formula & space group & method & result \\
\hline
Gd$_{2}$La$_{2}$MnO$_{10}$Sb$_{2}$ & P2$_{1}$/c & ML-HSE06, on the structure from r2SCAN+U & electronic part of the relative permittivity (ε$_{el}$) 4.7 \\
K$_{5}$O$_{12}$V$_{2}$ & I4/mmm & ML-HSE06 hybrid DFT & electronic part of the relative permittivity (ε$_{el}$) 2.6 \\
Cr2Ga4O9 & P-3c1 & ML-r2SCAN meta-GGA & electronic part of the relative permittivity (ε$_{el}$) 4.6 \\
Y2MoO6 & C2/c & ML-r2SCAN meta-GGA & electronic part of the relative permittivity (ε$_{el}$) 4.4 \\
MgO$_{6}$RaSe$_{2}$ & C2/c & ML-r2SCAN and HSE06 & electronic part of the relative permittivity (ε$_{el}$) 2.9 \\
Ga$_{3}$O$_{14}$SbSi$_{2}$Sr$_{3}$ & P321 & ML-r2SCAN meta-GGA & electronic part of the relative permittivity (ε$_{el}$) 3.1 \\
Ho2Si2O7 & P21/c & ML-r2SCAN meta-GGA & electronic part of the relative permittivity (ε$_{el}$) 3.1 \\
CoTa2O6 & P42/mnm & ML-HSE06 hybrid DFT & electronic part of the relative permittivity (ε$_{el}$) 4.8 \\
IO$_{12}$P$_{3}$Pb$_{5}$ & P6$_{3}$/m & ML-r2SCAN meta-GGA & clamped-ion permittivity ε$_{∞}$ computed with the r2SCAN functional 4.4 \\
Nd3Al2TlO8 & P-1 & ML-r2SCAN0 & electronic part of the relative permittivity (ε$_{el}$) 3.6 \\
Na$_{2}$PtS$_{2}$ & Cmc2$_{1}$ & ML-r2SCAN meta-GGA & electronic part of the relative permittivity (ε$_{el}$) 5.8 \\
MoO$_{4}$Zr & C2/m & ML-r2SCAN+U and HSE06 & electronic part of the relative permittivity (ε$_{el}$) 5.5 \\
O$_{7}$STeZn$_{2}$ & P2$_{1}$ & ML-r2SCAN meta-GGA & electronic part of the relative permittivity (ε$_{el}$) 3.3 \\
Cu$_{4}$La$_{3}$LuO$_{20}$P$_{4}$ & P2$_{1}$/c & ML-r2SCAN+U and HSE06 & electronic part of the relative permittivity (ε$_{el}$) 3.4 \\
Ca$_{3}$S$_{4}$Sn & R$\bar{3}$m & ML-r2SCAN meta-GGA & clamped-ion permittivity ε$_{∞}$ computed with the r2SCAN functional 6.2 \\
As$_{3}$Mg$_{8}$NO$_{2}$ & Amm2 & ML-r2SCAN meta-GGA & electronic part of the relative permittivity (ε$_{el}$) 7.3 \\
Al$_{4}$CsNa$_{3}$O$_{20}$Si$_{6}$ & Fdd2 & ML-HSE06 hybrid DFT & electronic part of the relative permittivity (ε$_{el}$) 2.2 \\
Ba$_{6}$MgO$_{7}$ & F$\bar{4}$3m & ML-r2SCAN meta-GGA & electronic part of the relative permittivity (ε$_{el}$) 3.8 \\
Sr3InAlO6 & R-3c & ML-HSE06 hybrid DFT & electronic part of the relative permittivity (ε$_{el}$) 3.5 \\
Ga2S5 & P21/c & ML-r2SCAN meta-GGA & clamped-ion permittivity ε$_{∞}$ computed with the r2SCAN functional 5.5 \\
Sr5Sb2O2 & Pnma & ML-r2SCAN+U+rVV10 and HSE06 & electronic part of the relative permittivity (ε$_{el}$) 6.3 \\
Ag2CdGeTe2S2 & C2 & ML-r2SCAN and r2SCAN+rVV10 & electronic part of the relative permittivity (ε$_{el}$) 9 \\
C28H26N2Te2 & Imma & ML-HSE06 hybrid DFT & electronic part of the relative permittivity (ε$_{el}$) 3.3 \\
Cs$_{2}$FH$_{2}$O$_{6}$P$_{2}$Sc & P$\bar{3}$m1 & ML-r2SCAN meta-GGA & electronic part of the relative permittivity (ε$_{el}$) 2.6 \\
SrTiOsO6 & C2 & ML-r2SCAN meta-GGA & electronic part of the relative permittivity (ε$_{el}$) 5.5 \\
Li4HfF8 & Pnma & ML-HSE06 hybrid DFT & electronic part of the relative permittivity (ε$_{el}$) 2.1 \\
KRbS$_{2}$SeV & I$\bar{4}$2d & ML-HSE06 hybrid DFT & electronic part of the relative permittivity (ε$_{el}$) 4.1 \\
AsCdSbTi & Cc & ML-r2SCAN meta-GGA & clamped-ion permittivity ε$_{∞}$ computed with the r2SCAN functional 19 \\
CaHg$_{2}$Sb$_{2}$ & P2$_{1}$/c & ML-r2SCAN and r2SCAN+rVV10 & electronic part of the relative permittivity (ε$_{el}$) 19 \\
Ca2SiO4 & P1 & ML-r2SCAN meta-GGA & clamped-ion permittivity ε$_{∞}$ computed with the r2SCAN functional 2.9 \\
Ca2CrPO6 & P21/m & ML-HSE06 hybrid DFT & electronic part of the relative permittivity (ε$_{el}$) 3.8 \\
Se$_{3}$TeTl$_{2}$Zn & P1 & ML-r2SCAN and r2SCAN+rVV10 & electronic part of the relative permittivity (ε$_{el}$) 10 \\